At the ML-DFT-HSE06 level, CoSb3P3Rh2 (space group P31) shows an estimated band gap of 0.00 eV.
At the ML-optB86b-vdW level, Sn₃₁P₂Se₃₁S₃₂ (space group P1) shows an estimated band gap of 0.30 eV.
According to ML-DFT-r2SCAN, neutral v_P in Zr₉C₂P₄ (space group P3̄c1) (P-rich regime) has a formation energy of 4.08 eV.
At the ML-DFT-r2SCAN level, Y₂Bi₂W₃O₁₅ (space group P3̄1c) shows a hole mass of 1.48 m_e.
At the ML-r²SCAN+U level, Zn₂W₃O₈ (space group P2₁3) shows a shear modulus of 58 GPa.
According to ML-DFT-r2SCAN, ZnTaNbO₆ (space group Pbcn) (calculated at 300 K) has an isotopically pure lattice thermal conductivity of 2.94 W/(m K).
According to ML-DFT-r2SCAN, the TiNi₅Sb (001) surface (space group P4/mmm) has an adsorption energy of OOH by r2SCAN of 3.83 eV.
According to ML-r²SCAN+rVV10, amorphous Hf₂₆.₆Al₆.₉Ti₁O₆₅.₅ (remark: a learned potential made the glass) has a Young's modulus of 152 GPa.
According to ML-DFT-r2SCAN, Ti13Ru2 (space group P-1) has a bulk modulus of 130 GPa.
According to ML-DFT-r2SCAN, Zr2MnB6 (space group R-3c) has a shear modulus of 211 GPa.
According to ML-DFT-r2SCAN, Ti₁₁Co₄Ni₉ (space group P2/m) has a formation energy of -0.36 eV per atom.
At the ML-DFT-r2SCAN level, the LaH₂/Ge (111) interface shows an interface energy of -0.29 J/m².
At the ML-DFT-r2SCAN level, neutral v_S in Zr₂TiCd₃Cu₂Ag₄S₁₂ (space group P3₂21) (S-rich regime) shows a formation energy of 2.22 eV.
According to ML-r²SCAN+rVV10, SrHfSe₃ (space group R3̄) has a hole mass of 0.79 m_e.
According to ML-r²SCAN+rVV10 with HSE06 band edges, Al₂TiO₅ (010) (Cmcm) deposited on CaF₂ (110) (Fm3̄m), coincidence cell 3 has a valence offset (film less substrate) of 1.91 eV.
According to ML-r²SCAN+rVV10 with HSE06 band edges, P42/mnm SnO2(100) on Pm-3m BaSnO3(110) has a valence offset (film less substrate) of -0.12 eV.
According to an ML model of a dielectric-dependent hybrid + spin-orbit coupling, the KTaO₃/NaSbO₃ heterojunction on La₀.₅Bi₀.₅Al₀.₂₅In₀.₇₅O₃(001) (remark: this method failed a lab check) has a hole barrier from the first layer into the second of 0.43 eV.
At the ML-r²SCAN+rVV10 level, YOF (0001) (R3̄m)/CuBS₂ (103) (I4̄2d), coincidence cell 2 (remark: this method failed a lab check) shows a work of separation of 0.35 J/m².
At the ML-r²SCAN on a learned potential's paths level, Va_Zn migration in Zn₃V₂O₈ (space group Cmce) (ion charge: 2, path: the easiest) shows a migration barrier of 0.78 eV.
At the ML-DFT-r2SCAN level, a dilute Ru impurity in Cu (space group Fm3̄m) shows a heat of solution from its element of 1.06 eV.
At the ML-DFT-HSE06 level, Si on V's site in Zn2VN3 (space group Cmc21) (remark: further charges may be stable) shows a transition level above valence band (0/-1) of 0.29 eV.
According to an ML model of a learned potential, amorphous Sb9Ge11Ga3Se77 has a density of 4.37 g/cm³.
At the ML-r²SCAN and r²SCAN+rVV10 level, PtB₂Mo₄O₁₆ (space group P1̄) shows an electronic permittivity of 4.81.
According to ML-DFT-r2SCAN, neutral v_Na in NaBaAsTe₃ (space group P3̄) (Na-rich regime) has a formation energy of 2.80 eV.
At the ML-r²SCAN and r²SCAN+rVV10 level, K₆MnZn₂Ge₂P₂S₁₄ (space group P2₁/c) shows a static dielectric constant of 8.0.
According to ML-r²SCAN+rVV10, La₉Sc₆BiTe₉Se₈ (space group I4mm) has a formation energy of -1.87 eV per atom.
At the ML-DFT-r2SCAN level, LaNiN₂ (space group Amm2) shows a formation energy of -0.77 eV per atom.
At the ML model of a dielectric-dependent hybrid + spin-orbit coupling level, the SrSnO₃/La₀.₅Y₀.₅InO₃ heterojunction on GdScO₃(001) (remark: this method failed a lab check) shows a hole barrier from the first layer into the second of -0.90 eV.
At the ML-r²SCAN+rVV10 with HSE06 band edges level, ML SnS on a NiSi₂ (110) electrode (remark: this method failed a lab check) shows an electron barrier of 1.14 eV.
According to ML-r²SCAN+rVV10, FrAgCu₂Cl₄ (space group I222) has a hole mass of 1.91 m_e.
According to ML-DFT-r2SCAN, NaBi₂Sb₃O₁₁ (space group Pn3̄) has a hole mass of 12.6 m_e.
At the ML-DFT-HSE06 level, the CaNbO₄ (100) surface (space group P1̄) (from the bulk band edges) shows an ionization energy of 7.86 eV.